Surrogate-model predictions

* hexagonal lanthanum oxide in P$\bar{3}$m1, no. 164, C$_{La}$-Sc$_{La}$ complex: estimated HSE06 E$_{b}$ (C$_{La}$′′′ + Sc$_{La}^{×}$ → (C$_{La}$-Sc$_{La}$)′′′, > 0 is attractive) 0.46 eV
* β-gallium oxide in C2/m, no. 12, Fe$_{Ga}$-Hf$_{Ga}$ complex: ML-predicted HSE06 E$_{b}$ (Fe$_{Ga}^{×}$ + Hf$_{Ga}^{•}$ → (Fe$_{Ga}$-Hf$_{Ga}$)$^{•}$, > 0 is attractive) 0.06 eV
* cubic gallium phosphide, Mo$_{Ga}$-Se$_{P}$ complex: ML-HSE06 E$_{b}$ (Fermi energy at the valence band edge, > 0 is attractive) -0.6 eV
* 2H-tungsten disulfide, S$_{W}$-Co$_{i}$ complex: surrogate HSE06 E$_{b}$ (Fermi energy at the valence band edge, > 0 is attractive) 0.28 eV
* 4H-SiC in P63mc, Sb on Si's site next to interstitial O: ML-estimated HSE06 E$_{b}$ (Sb$_{Si}^{•}$ + O$_{i}^{×}$ → (Sb$_{Si}$-O$_{i}$)$^{•}$, > 0 is attractive) -0.06 eV
* cubic boron nitride in F$\bar{4}$3m, no. 216, F$_{N}$-Va$_{N}$ complex: ML-HSE06 E$_{b}$ (F$_{N}^{••}$ + Va$_{N}^{•}$ → (F$_{N}$-Va$_{N}$)$^{•••}$, > 0 is attractive) -1.22 eV
* monoclinic zirconia in P2$_{1}$/c, no. 14, Li$_{Zr}$-Nb$_{Zr}$ complex: ML-HSE06 E$_{b}$ (Li$_{Zr}^{•}$ + Nb$_{Zr}^{•}$ → (Li$_{Zr}$-Nb$_{Zr}$)$^{••}$, > 0 is attractive) 0.06 eV
* zinc blende cadmium telluride, Al$_{Cd}$-Al$_{Cd}$ complex: ML-predicted HSE06 E$_{b}$ (Al$_{Cd}^{•}$ + Al$_{Cd}^{•}$ → (Al$_{Cd}$-Al$_{Cd}$)$^{••}$, > 0 is attractive) -0.26 eV
* zinc blende indium phosphide in F$\bar{4}$3m, no. 216, Ga$_{P}$-O$_{i}$ complex: estimated HSE06 E$_{b}$ (Ga$_{P}$′′ + O$_{i}^{×}$ → (Ga$_{P}$-O$_{i}$)′′, > 0 is attractive) 0.06 eV
* diamond cubic silicon in Fd$\bar{3}$m, no. 227, B$_{Si}$-Li$_{i}$ complex: surrogate HSE06 E$_{b}$ (neutral defects, > 0 is attractive) 1.48 eV
* 2H-aluminum nitride, Li$_{Al}$-Va$_{Al}$ complex: ML-predicted HSE06 E$_{b}$ (Li$_{Al}$′′ + Va$_{Al}$′′ → (Li$_{Al}$-Va$_{Al}$)′′′′, > 0 is attractive) -1.43 eV
* 2H-molybdenum disulfide, Ba substitutional on Mo next to interstitial vanadium: ML-predicted HSE06 E$_{b}$ (Ba$_{Mo}$′′ + vanadium$_{i}^{•}$ → (Ba$_{Mo}$-vanadium$_{i}$)′, > 0 is attractive) 1.21 eV
* monoclinic IGZO in P2/m, no. 10, Sr$_{Ga}$-Zn$_{Ga}$ complex, ordered alloy: ML-predicted HSE06 E$_{b}$ (Sr$_{Ga}$′ + Zn$_{Ga}$′ → (Sr$_{Ga}$-Zn$_{Ga}$)′′, > 0 is attractive) -0.38 eV
* c-indium oxide, Ni$_{i}$-O$_{i}$ complex: ML-estimated HSE06 E$_{b}$ (neutral defects, > 0 is attractive) 1.63 eV
* baddeleyite-type hafnium oxide, Si$_{O}$-Zr$_{Hf}$ complex: ML-HSE06 E$_{b}$ (Si$_{O}^{••••••}$ + Zr$_{Hf}^{×}$ → (Si$_{O}$-Zr$_{Hf}$)$^{••••••}$, > 0 is attractive) 0.1 eV
* zinc-blende SiGe in F-43m, Be on Ge's site next to O on Ge's site, an ordered alloy: ML-HSE06 E$_{b}$ (Be$_{Ge}$′′ + O$_{Ge}^{••}$ → (Be$_{Ge}$-O$_{Ge}$)$^{×}$, > 0 is attractive) 1.24 eV
* C-type yttrium oxide, B$_{Y}$-N$_{O}$ complex: estimated HSE06 E$_{b}$ (B$_{Y}$′ + N$_{O}$′ → (B$_{Y}$-N$_{O}$)′′, > 0 is attractive) 0.46 eV
* theta-Al2O3 in C2/m, S on O's site next to interstitial H: ML-estimated HSE06 E$_{b}$ (neutral defects, > 0 is attractive) 0.13 eV
* wurtzite gallium nitride, Nb$_{Ga}$-Sc$_{Ga}$ complex: ML-predicted HSE06 E$_{b}$ (neutral defects, > 0 is attractive) 0.22 eV
* α-quartz silica, Si$_{O}$-N$_{i}$ complex: ML-HSE06 E$_{b}$ (neutral defects, > 0 is attractive) 3.71 eV
* Si2N2O in Cmc21, Na on Si's site next to Nb on Si's site: surrogate HSE06 E$_{b}$ (Na$_{Si}$′ + Nb$_{Si}^{•}$ → (Na$_{Si}$-Nb$_{Si}$)$^{×}$, > 0 is attractive) 1.64 eV
* zircon-type hafnium silicate, N$_{O}$-Na$_{Hf}$ complex: ML-HSE06 E$_{b}$ (N$_{O}^{••}$ + Na$_{Hf}^{×}$ → (N$_{O}$-Na$_{Hf}$)$^{••}$, > 0 is attractive) 4.42 eV
* ZB gallium arsenide, Te$_{As}$-Fe$_{i}$ complex: estimated HSE06 E$_{b}$ (Fermi energy at the valence band edge, > 0 is attractive) -0.35 eV
* diamond-cubic germanium, In$_{Ge}$-Fe$_{i}$ complex: estimated HSE06 E$_{b}$ (Fermi energy at the valence band edge, > 0 is attractive) 0.47 eV
* zinc blende gallium antimonide in F$\bar{4}$3m, no. 216, S$_{Sb}$-Va$_{Sb}$ complex: ML-predicted HSE06 E$_{b}$ (neutral defects, > 0 is attractive) 1.13 eV
* B4 zinc oxide, I$_{O}$-Si$_{O}$ complex: surrogate HSE06 E$_{b}$ (I$_{O}^{•}$ + Si$_{O}^{•}$ → (I$_{O}$-Si$_{O}$)$^{••}$, > 0 is attractive) 0.4 eV
* diamond (carbon), Cl$_{i}$-H$_{i}$ complex: ML-predicted HSE06 E$_{b}$ (Cl$_{i}^{•}$ + H$_{i}^{•}$ → (Cl$_{i}$-H$_{i}$)$^{••}$, > 0 is attractive) 0.06 eV
* monoclinic HZO in Pc, no. 7, Ag$_{Hf}$-Mg$_{Zr}$ complex, ordered alloy: estimated HSE06 E$_{b}$ (Fermi energy at mid-gap, > 0 is attractive) -0.67 eV
* rutile GeO2 in P42/mnm, Cu on Ge's site next to Sb on Ge's site: ML-predicted HSE06 E$_{b}$ (Fermi energy at the valence band edge, > 0 is attractive) 0.04 eV
* zinc blende ZnSe, Va$_{Zn}$-O$_{i}$ complex: ML-estimated HSE06 E$_{b}$ (Va$_{Zn}$′′ + O$_{i}^{×}$ → (Va$_{Zn}$-O$_{i}$)′′, > 0 is attractive) 0.29 eV
* rutile SnO2 in P42/mnm, La on Sn's site next to N on O's site: estimated HSE06 E$_{b}$ (La$_{Sn}$′ + N$_{O}^{••••}$ → (La$_{Sn}$-N$_{O}$)$^{•••}$, > 0 is attractive) 2.25 eV
* alpha-SnO in P4/nmm, K on Sn's site next to Si on Sn's site: ML-estimated HSE06 E$_{b}$ (neutral defects, > 0 is attractive) 0.43 eV